Machine-learning estimates, not calculations

beta-Ga2O3, Mo_Ga-F_i pair | estimated HSE06 | pair binding energy at total charge -1: 0.28 eV
zinc-blende InP, nearest-neighbour pair of Mg occupying one In site and substitutional As on the In site | ML-predicted HSE06 | energy released by the reaction As_In(0) + Mg_In(-1) → As_In–Mg_In(-1): 0.12 eV
wurtzite GaN, Cr interstitial next to P substituting for N | ML-predicted HSE06 | stabilization energy of the pair in P_N(0) + Cr_i(+1) → P_N–Cr_i(+1): 0.32 eV
HfSiO4 (I41/amd), single Ti atom replacing Si in the first coordination shell of Ta on the Hf sublattice | ML-HSE06 | binding energy (positive if they attract) (Fermi level at mid-gap): 0.18 eV